Surrogate-model predictions for possibly hypothetical materials (not first-principles results)

Calculations on the (0 1 0) surface plane of orthorhombic TaPdTe5 (Cmcm, #63) with ML-r2SCAN+rVV10 yield a surface energy of 0.19 J/m2.